A fitted model's guesses for materials that may not exist (not first-principles results).

ML-r²SCAN run on Ag3BS3 (space group R3c), (12-32) surface plane finished: ionization energy = 5.52 eV
ML-r²SCAN run on BaSnLa2Al2O8 (space group P-1), (011) surface plane finished: ionization energy = 4.51 eV